Neural-network predictions for real and hypothetical materials

When Au<sub>4</sub>SbSn<sub>3</sub>Sr<sub>2</sub> (P-4m2, #115) is calculated with ML-DFT-r2SCAN, the minimum unscreened ħω_p over polarizations is 3.42 eV.

We ran ML-DFT-r2SCAN on Y2Ir5Si2 (P4/mmm) and found that its minimum unscreened ħω_p over polarizations is 2.84 eV.

We ran ML-r2SCAN+rVV10 on SbSe<sub>2</sub>Y<sub>3</sub> (Immm, #71) and found that its minimum unscreened ħω_p over polarizations is 4.49 eV.

When CaNi6Ga4 (P-6m2) is calculated with ML-DFT-r2SCAN, the minimum unscreened ħω_p over polarizations is 3.25 eV.

We ran ML-DFT-r2SCAN on Au<sub>4</sub>CaPdSn<sub>5</sub>Sr<sub>3</sub> (R3m, #160) and found that its minimum unscreened ħω_p over polarizations is 3.09 eV.

We ran ML-DFT-r2SCAN on Ca2Pd8Si (Amm2) and found that its minimum unscreened ħω_p over polarizations is 3.03 eV.

We ran ML-DFT-r2SCAN on Co<sub>9</sub>HfMn<sub>3</sub>O<sub>8</sub>Zr<sub>3</sub> (I4/mmm, #139) and found that its minimum unscreened ħω_p over polarizations is 0.31 eV.

When La2ScGaO (P4/mmm) is calculated with ML-DFT-r2SCAN, the minimum unscreened ħω_p over polarizations is 3.09 eV.

When NbRh<sub>2</sub>Zr<sub>3</sub> (P4/mmm, #123) is calculated with ML-DFT-r2SCAN, the minimum unscreened ħω_p over polarizations is 2.96 eV.

When YMnAu (Imma) is calculated with ML-DFT-r2SCAN, the minimum unscreened ħω_p over polarizations is 3.08 eV.

When Pd<sub>3</sub>Pt<sub>2</sub>Ta<sub>2</sub> (C2/m, #12) is calculated with ML-DFT-r2SCAN, the minimum unscreened ħω_p over polarizations is 2.84 eV.

When AgIn<sub>3</sub>V<sub>2</sub> (P4/nmm, #129) is calculated with ML-DFT-r2SCAN, the minimum unscreened ħω_p over polarizations is 2.01 eV.

When B<sub>2</sub>Co<sub>3</sub> (Pnnm, #58) is calculated with ML-DFT-r2SCAN, the minimum unscreened ħω_p over polarizations is 2.18 eV.

When Hf2Ti2SbC2S (Pmm2) is calculated with ML-DFT-r2SCAN, the minimum unscreened ħω_p over polarizations is 2.01 eV.

We ran ML-DFT-r2SCAN on ErFeP (P-31m, #162) and found that its minimum unscreened ħω_p over polarizations is 1.51 eV.

When Ru<sub>2</sub>Si<sub>2</sub>Tm (I4/mmm, #139) is calculated with ML-DFT-r2SCAN, the minimum unscreened ħω_p over polarizations is 4.22 eV.